{"formula": "a-S₈Sb₂₆Te₆₆", "xc": "an ML model of a learned potential", "mass per unit volume [g/cm³]": 5.85}